film of hexagonal Ru(0001) on cubic MgPd(110), fit 4
functional: ML-r2SCAN+rVV10
remark: this method failed a lab check
work of separation: 3.4 J/m2